Estimates for ideal, clean interfaces

crystal & theory & remark & work of separation [J/m²] \\
\hline
Y$_{5}$Ge$_{3}$(0001) (P6$_{3}$/mcm)/ThS$_{2}$(001) (Pnma) & ML-predicted r2SCAN+rVV10 & this method failed a lab check: work of separation & 2 \\
Fm-3m ScSb(100) on P4132 Mo3Al2C(100) & ML-predicted r2SCAN+rVV10 & - & 2.4 \\
Cu(001) in contact with V-terminated V$_{3}$Si(001) & ML-predicted r2SCAN+rVV10 & this method has passed no lab check, and failed one on pairs that react & 3.7 \\
NbP(001) (I4$_{1}$md)/NaBr(110) (Fm-3m) & ML-predicted r2SCAN+rVV10 & this method failed a lab check: work of separation & 0.8 \\